At the ML-r2SCAN+rVV10 level, amorphous Sn84B16 oxide (remark: a learned potential made the glass) shows a tensile modulus of 118 GPa.
According to ML-r2SCAN+rVV10, amorphous zirconium germanium oxide (Ge/(Zr+Ge) = 0.14) (remark: a learned potential made the glass) has a tensile modulus of 131 GPa.
At the ML-r2SCAN+rVV10 level, amorphous Si-Ca-Zr-O-N (cation ratio Si:Ca:Zr = 69:23:8, N/(N+O) = 0.41) (remark: a learned potential made the glass) shows a tensile modulus of 117 GPa.
At the ML-r2SCAN+rVV10 level, amorphous Al-Ta-Hf-O-N (cation ratio Al:Ta:Hf = 52:25:23, N/(N+O) = 0.19) (remark: a learned potential made the glass) shows a tensile modulus of 151 GPa.
At the ML-r2SCAN+rVV10 level, amorphous YPbOx (Y:Pb = 79:21) (remark: a learned potential made the glass) shows a tensile modulus of 83 GPa.
According to ML-r2SCAN+rVV10, amorphous SiZrLuOx (Si:Zr:Lu = 80:16:4) (remark: a learned potential made the glass) has a tensile modulus of 67 GPa.
At the ML-r2SCAN+rVV10 level, amorphous Ta44Zn41W15 oxide (remark: a learned potential made the glass) shows a tensile modulus of 76 GPa.
According to ML-r2SCAN+rVV10, amorphous Sn-In-Zn-O (cation ratio Sn:In:Zn = 79:13:8) (remark: a learned potential made the glass) has a tensile modulus of 125 GPa.
According to ML-r2SCAN+rVV10, amorphous aluminum scandium lanthanum oxide (Sc/(Al+Sc+La) = 0.33, La/(Al+Sc+La) = 0.11) (remark: a learned potential made the glass) has a tensile modulus of 127 GPa.
According to ML-r2SCAN+rVV10, amorphous Ti72Fe16B12 at 2.364 g/cm³ (remark: a learned potential made the glass) has a tensile modulus of 122 GPa.
At the ML-r2SCAN+rVV10 level, amorphous Sn–Ge–Te–Se (6 at.% Sn, 49 at.% Ge, 19 at.% Te and 26 at.% Se) (remark: a learned potential made the glass) shows a tensile modulus of 34.1 GPa.
At the ML-r2SCAN+rVV10 level, amorphous Sb54Ga14Te24Se8 (remark: a learned potential made the glass) shows a tensile modulus of 30.1 GPa.
At the ML-r2SCAN+rVV10 level, amorphous Cu95H5 at 2.406 g/cm³ (remark: a learned potential made the glass) shows a tensile modulus of 123 GPa.
According to ML-r2SCAN+rVV10, amorphous gallium aluminum lanthanum oxide (Al/(Ga+Al+La) = 0.27, La/(Ga+Al+La) = 0.22) (remark: a learned potential made the glass) has a tensile modulus of 101 GPa.
According to ML-r2SCAN+rVV10, amorphous SiKOx (Si:K = 81:19) (remark: a learned potential made the glass) has a tensile modulus of 48.8 GPa.
At the ML-DFT-r2SCAN level, Fe–Mo–B glass (62 at.% Fe, 29 at.% Mo and 9 at.% B) (remark: a learned potential made the glass; the modulus is about 15% above a fully relaxed glass's) shows a tensile modulus of 158 GPa.